ML estimates for materials that may not exist:

We ran ML-r2SCAN+rVV10 on melt-quenched amorphous Ta2O5–P2O5 (67 mol% Ta2O5, 33 mol% P2O5) (remark: a learned potential made the glass) and found that its density ρ is 5.76 g/cm3.
We ran ML-r2SCAN on a-Co80Hf3Si4B13 (at.%) (remark: a learned potential made the glass) and found that its density ρ is 8.76 g/cm3.
We ran ML-r2SCAN+rVV10 on amorphous Al12S41Se47 (remark: a learned potential made the glass) and found that its density ρ is 3.19 g/cm3.
When melt-quenched amorphous Ge26As26Se48 (at.%) is calculated with ML-r2SCAN+rVV10 (remark: a learned potential made the glass), the density ρ is 4.47 g/cm3.
When melt-quenched amorphous Ag26P66Se8 (at.%) is calculated with ML-r2SCAN+rVV10 (remark: a learned potential made the glass), the density ρ is 5.09 g/cm3.
When melt-quenched amorphous Ge15As10Te75 (at.%) is calculated with ML-r2SCAN+rVV10 (remark: a learned potential made the glass), the density ρ is 5.44 g/cm3.
We ran ML-r2SCAN+rVV10 on amorphous Hf59La30Ba11 oxide (remark: a learned potential made the glass) and found that its density ρ is 7.78 g/cm3.
We ran ML-r2SCAN+rVV10 on melt-quenched amorphous As12Sb11Se77 (at.%) (remark: a learned potential made the glass) and found that its density ρ is 4.58 g/cm3.
When melt-quenched amorphous Ag39Ba20As3S38 (at.%) is calculated with ML-r2SCAN+rVV10 (remark: a learned potential made the glass), the density ρ is 5.88 g/cm3.
We ran ML-r2SCAN+rVV10 on amorphous Sb55S45 (remark: a learned potential made the glass) and found that its density ρ is 4.69 g/cm3.
We ran ML-r2SCAN+rVV10 on melt-quenched amorphous (HfO2)0.485(Sc2O3)0.183(ZrO2)0.26(SiO2)0.071 (remark: a learned potential made the glass) and found that its density ρ is 6.61 g/cm3.
We ran ML-r2SCAN+rVV10 on melt-quenched amorphous Ta19Te81 (at.%) (remark: a learned potential made the glass) and found that its density ρ is 6.35 g/cm3.
We ran ML-r2SCAN+rVV10 on amorphous Ge81Mg19 oxide (remark: a learned potential made the glass) and found that its density ρ is 3.95 g/cm3.
We ran ML-r2SCAN+rVV10 on melt-quenched amorphous SiO₂-CaO-TiO₂ (molar ratio 88:7:5) (remark: a learned potential made the glass) and found that its density ρ is 2.32 g/cm3.
We ran ML-r2SCAN+rVV10 on melt-quenched amorphous In16Ge42Se42 (at.%) (remark: a learned potential made the glass) and found that its density ρ is 5.23 g/cm3.
When amorphous Ni73Zr18Ti9 is calculated with ML-r2SCAN (remark: a learned potential made the glass), the density ρ is 8.16 g/cm3.
We ran ML-r2SCAN on a-Ni61Co3B18P18 (at.%) (remark: a learned potential made the glass) and found that its density ρ is 7.42 g/cm3.
We ran ML-r2SCAN+rVV10 on melt-quenched amorphous Ti31In21Ge48 (at.%) (remark: a learned potential made the glass) and found that its density ρ is 6.14 g/cm3.
When melt-quenched amorphous Ge31Si15Sb7S47 (at.%) is calculated with ML-r2SCAN+rVV10 (remark: a learned potential made the glass), the density ρ is 3.24 g/cm3.
We ran ML-r2SCAN+rVV10 on melt-quenched amorphous (B2O3)0.496(Ta2O5)0.185(SiO2)0.319 (remark: a learned potential made the glass) and found that its density ρ is 3.52 g/cm3.
When amorphous As52Hf48 is calculated with ML-r2SCAN+rVV10 (remark: a learned potential made the glass), the density ρ is 10.24 g/cm3.
We ran ML-r2SCAN+rVV10 on melt-quenched amorphous (Al2O3)0.588(La2O3)0.167(HfO2)0.246 (remark: a learned potential made the glass) and found that its density ρ is 4.93 g/cm3.
We ran ML-r2SCAN+rVV10 on melt-quenched amorphous In10Ge69As13P8 (at.%) (remark: a learned potential made the glass) and found that its density ρ is 5.34 g/cm3.
When melt-quenched amorphous (SnO2)0.615(ZrO2)0.286(In2O3)0.099 is calculated with ML-r2SCAN+rVV10 (remark: a learned potential made the glass), the density ρ is 6.31 g/cm3.